{"compound": "KAu3Pb6", "space_group": "P21/m", "method": "ML-DFT (r2SCAN)", "intensity reflection coefficient at 650 nm [%]": 64.7}
{"compound": "Ca2IrFe3Ge4", "space_group": "P-4m2", "method": "ML-DFT (r2SCAN)", "intensity reflection coefficient at 650 nm [%]": 52.0}
{"compound": "SrSiZn3", "space_group": "Cmcm", "method": "ML-DFT (r2SCAN)", "intensity reflection coefficient at 650 nm [%]": 46.2}
{"compound": "YPt2GeSi", "space_group": "I41md", "method": "ML-DFT (r2SCAN)", "intensity reflection coefficient at 650 nm [%]": 54.8}